Estimated by a model fitted to DFT

{"compound": "monoclinic HfO2", "system": "nearest-neighbor pair of a vacant Hf site and substitutional N on the O sublattice", "method": "ML-HSE06", "remark": "shallow levels aren't counted", "transition level above valence band (+3/+1) [eV]": 1.93}